crystal; theory; remark; predicted Tauc gap [eV]
Sn₀.₆₇Zn₀.₁₉Si₀.₀₇Zr₀.₀₇Ox glass; ML-r2SCAN with HSE06's shift; "a learned potential made the glass; this method failed a lab check"; 2.6